Estimated by a model fitted to DFT

| Compound | Space group | System | Theory | Remark | Result |
|---|---|---|---|---|---|
| 4H-carborundum | - | complex of germanium on the silicon site and interstitial vanadium | ML-estimated HSE06 | shallow levels aren't counted | trap level Et − Ev (1+/0) 2.31 eV |
| monoclinic HfO2 | - | substitutional scandium on the hafnium sublattice next to tantalum replacing a hafnium atom | ML-HSE06 | - | binding energy in the neutral charge state 4.29 eV |
| bixbyite Sc2O3 | - | Ga on Sc's site next to interstitial Mn | estimated HSE06 | - | pair binding energy (Ga_Sc(0) + Mn_i(+3) → Ga_Sc–Mn_i(+3)) 0.68 eV |
| InGaZnO4 | P2/m | La_Zn-Te_O complex, an ordered alloy | surrogate HSE06 | shallow levels aren't counted | ε(+3/+1) above the valence band maximum 0.9 eV |